{"compound": "Sc2NiPt", "space_group": "P4/mmm", "method": "ML-r²SCAN", "modulus of rigidity (G) [GPa]": 49.0}
{"compound": "LiBeGa3As4", "space_group": "I222", "method": "ML-HSE", "enthalpy of formation [eV atom⁻¹]": -0.44}
{"compound": "BaPt2Sn2", "space_group": "No. 12", "method": "ML-r²SCAN", "ωp [eV]": 4.13}
{"compound": "Zr/H-terminated diamond(110) interface", "method": "ML-r²SCAN", "specific interface energy γi [J/m²]": 0.89}
{"compound": "Mg4GeS6", "space_group": "No. 9", "system": "F at the S position", "method": "ML-r2SCAN with HSE06 band edges", "remark": "further charges may be stable", "(0/-1) defect level above the top of the valence band [eV]": 2.20}
{"compound": "V6CrCo2Ni2Pd", "space_group": "No. 107", "method": "ML-r²SCAN", "estimated VBM–CBM gap [eV]": 0.00}
{"compound": "As6HfV2O16", "space_group": "No. 5", "method": "ML-r²SCAN", "CBM effective mass [m_e]": 16.2}
{"compound": "TiSb2/diamond(001) interface", "method": "ML-r2SCAN with HSE06 band edges", "remark": "this method failed a lab check", "electron Schottky barrier [eV]": 3.92}
{"compound": "LiTlSrF6", "space_group": "P312", "system": "Cr on Tl's site, in the growth that favours it most", "method": "ML-r2SCAN with HSE06 band edges", "remark": "further charges may be stable", "energy of defect formation with the Fermi level at the gap centre [eV]": -0.11}
{"compound": "Si2TaSbO8", "space_group": "Cmmm", "method": "ML-r2SCAN+U and HSE06", "static εr": 29.4}
{"compound": "Cs2LiCrH6", "space_group": "No. 164", "method": "ML-r²SCAN", "enthalpy of formation [eV atom⁻¹]": -0.34}
{"compound": "cubic CdSe(110)/SrTiO3(110) heterojunction, fit 2", "method": "ML-r2SCAN+rVV10 with HSE06 band edges", "valence band lineup (film measured from the substrate) [eV]": 1.57}
{"compound": "SrCrTeO6(0001) surface", "space_group": "No. 163", "system": "from the bulk band edges", "method": "ML-HSE", "VBM depth below vacuum [eV]": 4.71}
{"compound": "RaAu2SiS4", "space_group": "No. 23", "system": "P at the Si position", "method": "ML-HSE", "remark": "further charges may be stable", "(+1/0) defect level above the top of the valence band [eV]": 1.37}
{"compound": "InAs/In0.375Al0.5625Ga0.0625P, (001) orientation, at the in-plane lattice constant of GaAs", "method": "ML-HSE06+SOC", "remark": "this method failed a lab check", "conduction band lineup (second layer measured from the first layer) [eV]": 0.71}
{"compound": "SrV2O6", "space_group": "No. 12", "system": "Vac_O migration, ion charge: -2, path: the easiest", "method": "ML-HSE06 on a learned potential's paths", "migration energy [eV]": 0.32}
{"compound": "Mn impurity in Mo at T = 600 K", "method": "ML-r²SCAN", "Gibbs free energy of grain boundary segregation [eV]": -0.39}
{"compound": "MgAu(100)/CsCl(110)", "method": "ML-r2SCAN+rVV10", "remark": "this method failed a lab check", "work of separation per unit area [J/m²]": 0.45}
{"compound": "P-3m1 CaCd2P2(0001) on P63/mmc BN(0001)", "method": "ML-r2SCAN+rVV10 with HSE06 band edges", "valence band lineup (film measured from the substrate) [eV]": 2.89}
{"compound": "amorphous As47Ge22Zn31", "method": "ML-r2SCAN+rVV10", "remark": "a learned potential made the glass", "Young modulus [GPa]": 56}
{"compound": "In9Sb3Pt2O24", "space_group": "No. 148", "method": "ML-HSE", "estimated VBM–CBM gap [eV]": 2.08}
{"compound": "In2PbBaO6", "space_group": "C2", "method": "ML-r²SCAN", "enthalpy of formation [eV atom⁻¹]": -1.80}
{"compound": "Cr2AlB2", "space_group": "Cmmm", "system": "(010) surface", "method": "an ML model of the study of adsorption in HSE06+D4 (starting from r2SCAN's structures)", "ΔE_ads of H (HSE06-D4) [eV]": -0.79}
{"compound": "La", "space_group": "No. 194", "system": "isolated Zn solute atom", "method": "ML-r²SCAN", "heat of solution ΔH_sol from the pure element [eV]": -0.20}